orthorhombic BeMgO2 (Pna21) | ML-r²SCAN | maximum longitudinal piezoelectric voltage coefficient 110 mV m/N